Estimated by a model fitted to DFT

formula & functional & remark & work of separation (WoS) [J/m2] \\
\hline
rock-salt MgO(100)/rhombohedral AgScO2(01-12) junction & estimated r²SCAN+rVV10 & - & 0.9 \\
tetragonal MnAl(201)/fcc Cu(111) junction & estimated r²SCAN+rVV10 & - & 2.8 \\
tetragonal Sn(110)/orthorhombic BaTiO3(100) junction & estimated r²SCAN+rVV10 & this method failed a lab check: work of separation & 0.6 \\
oP10-CrB4(001)/fcc Pb(100) junction & estimated r²SCAN+rVV10 & - & 1.9 \\
monoclinic TaSe3(001)/orthorhombic MgSiN2(010) junction & estimated r²SCAN+rVV10 & this method failed a lab check: work of separation & 0.5 \\
tetragonal Fe2B(101)/tetragonal CuAl2(101) junction & estimated r²SCAN+rVV10 & - & 3.4 \\
Pnma MoGe2(001) on P63/mmc Os(10-10) & estimated r²SCAN+rVV10 & - & 4.5 \\
Fm-3m Au(111) on Pnma GdGaO3(110) & estimated r²SCAN+rVV10 & this method failed a lab check: work of separation & 0.8 \\
P42/mnm IrO2(100) on P4/mmm CuAu(110) & estimated r²SCAN+rVV10 & - & 2.1 \\
F-43m GaAs(100) on P-3m1 BaMg2Sb2(0001) & estimated r²SCAN+rVV10 & - & 1 \\
P63/mmc Pm(0001) on Pm-3m ZrRu(110) & estimated r²SCAN+rVV10 & - & 3.1 \\
hexagonal NiSb(10-10)/hexagonal ZrB2(11-20) junction & estimated r²SCAN+rVV10 & - & 2.1 \\